# Predictions of a model fitted to DFT for known or invented materials

Within ML-DFT-r2SCAN, Y₃Zn₂Ga (P4/mmm, no. 123) is found to have an atomic volume of 22.8 Å3/atom.